Estimated by a model fitted to DFT

compound & theory & remark & work of separation [J/m²] \\
\hline
TiSi2 (021) (Cmcm)/Al (100) & ML-estimated r²SCAN+rVV10 & - & 1.99 \\
Cmcm ScGe(111) on F-43m YNiSb(110) & ML-estimated r²SCAN+rVV10 & this method failed a lab check: work of separation & 1.95 \\
C2/m TaSb2(20-1) on Fm-3m ScS(100) & ML-estimated r²SCAN+rVV10 & - & 1.29 \\
SrSn (001)/Cu3Al (021) & ML-estimated r²SCAN+rVV10 & - & 1.58 \\
Cmcm LaRh(001) on I4/mcm Ta2B(001) & ML-estimated r²SCAN+rVV10 & - & 3.06 \\
Cu3PSe4 (110)/Cu2HgSiS4 (110) & ML-estimated r²SCAN+rVV10 & - & 0.74 \\
Ru2B3 (10-11)/NbRuSb (100) & ML-estimated r²SCAN+rVV10 & this method failed a lab check: work of separation & 3.19 \\
I4/mmm TiH2(112) on P213 FeSi(100) & ML-estimated r²SCAN+rVV10 & this method failed a lab check: work of separation & 3.16 \\
R-3m Pt3Te4(0001) on P4/mmm BaNb4O6(001) & ML-estimated r²SCAN+rVV10 & - & 0.81 \\
NiSi2 (111)/La2SiO5 (010) & ML-estimated r²SCAN+rVV10 & this method failed a lab check: work of separation & 1.16 \\
YCo5 (11-21)/CaCl2 (010) & ML-estimated r²SCAN+rVV10 & this method failed a lab check: work of separation & 0.86 \\
Pt5Se4 (001)/CdF2 (110) & ML-estimated r²SCAN+rVV10 & this method failed a lab check: work of separation & 0.62 \\
VRh3 (111)/BeO2H2 (101) & ML-estimated r²SCAN+rVV10 & this method failed a lab check: work of separation & 0.82 \\
Fm-3m Co2MnSi(110) on Fm-3m NbN(100) & ML-estimated r²SCAN+rVV10 & - & 2.65 \\
P-3m1 Sc2C(01-11) on Fm-3m NdSb(100) & ML-estimated r²SCAN+rVV10 & - & 1.36 \\
P-6m2 WC(10-11) on Immm Rb2PtS2(011) & ML-estimated r²SCAN+rVV10 & this method failed a lab check: work of separation & 0.9 \\